## TiW (100) [bcc (100)]/ZrGeO4 (001) junction
ML-r2SCAN+rVV10 results
interface dipole (ID): -0.38 eV

## La2O2Se (0001)/Sb2S3 (100) junction
ML-r2SCAN+rVV10 results
interface dipole (ID): -0.63 eV